Estimates for ideal, clean interfaces

crystal  theory  interface separation energy [J/m2]
VRh₃ (110)/NiSb (101̄1)  estimated r²SCAN+rVV10  3.8
ZrRu (111)/Rh (111)  estimated r²SCAN+rVV10  4.6